All values below are estimates from a machine-learned model of what the named method would give, not calculations or measurements. Some random noise has been added.

ML-estimated HSE06 | a defect pair of Si-site Ta and Ge-site Ag in zinc-blende Si0.5Ge0.5 (chemically ordered alloy) | binding energy (positive if they attract) (between neutral defects) | about 2.0 eV
If ML-estimated HSE06 is used for the complex formed when Ti at an interstitial site joins the Ga4V complex in silicon, the resulting interstitial binding energy (relative to the existing neutral cluster and a distant neutral interstitial, positive if bound) is 1.8 eV.
In the ML-estimated HSE06 description of Ca on Si's site next to interstitial O in diamond cubic Si (Fd-3m), the E_b (> 0 is attractive) for neutral defects is about 1.32 eV.
The association energy for neutral pair from neutral constituents (energy released on pairing) that ML-estimated HSE06 assigns to the Ga_Ge–C_i complex in zinc-blende Si0.5Ge0.5 (F-43m, an ordered alloy) is about 1.5 eV.
The Eb (energy cost of separating the pair) for neutral pair from neutral constituents that ML-estimated HSE06 assigns to a chromium substitutional neighboring a cadmium substitutional in diamond-cubic Ge is about 0.1 eV.
The ML-estimated HSE06 result for the E_b (positive if bound) for neutral defects of the Br-Cd pair (Br_Si–Cd_Ge) in zinc blende SiGe (F-43m, No. 216, an ordered alloy) is 2.43 eV.
The ML-estimated HSE06 E_bind (energy released on pairing) for neutral defects for Sr on Ge's site next to Y on Ge's site in zinc-blende SiGe (F-43m, an ordered alloy) is 1.5 eV.
We consider As on a lattice site adjacent to the vanadium interstitial in elemental silicon, for which the ML-estimated HSE06 complex binding energy for neutral pair from neutral constituents (positive means attraction) is 0.8 eV.
